These calculated values have been blurred a little, so none is exact.

The approximate HSE06 + SOC result for the valence-band offset (first layer minus the second layer) of the interface of GaPSb (43.75% Sb) with gallium arsenide, (001) orientation, at the in-plane lattice constant of GaAs is 0.3 eV.
Property: segregation free energy at grain boundaries (ΔF<sub>seg</sub>); system: Re in Au at 400 K; approximate DFT (r2SCAN) value: -0.12 eV.
Method: approximate DFT (r2SCAN); property: pairing energy (isolated defects minus complex) for Sn<sub>Ga</sub><sup>+</sup> + W<sub>In</sub><sup>3+</sup> ⇌ (Sn<sub>Ga</sub>–W<sub>In</sub>)<sup>4+</sup>; structure: the W<sub>In</sub>–Sn<sub>Ga</sub> pair in IGZO (InGaZnO<sub>4</sub>) (P2/m, an ordered alloy) (remark: Sn_Ga–W_In(+4) can rearrange into a lower defect; Sn_Ga–W_In(+4) may not be converged; W_In(+3) may not be converged); value: -0.7 eV.
Here the energy change on segregation from the bulk for an amorphous Ti<sub>0.62</sub>(Si,Ge)0.38 contact to Si<sub>0.5</sub>Ge<sub>0.5</sub> with As substituting for Si in the film (site 5 of sample 1, neighbours: 8 Ti, 1 Ge) is given by approximate r²SCAN (VASP, relaxed) as -1.29 eV.
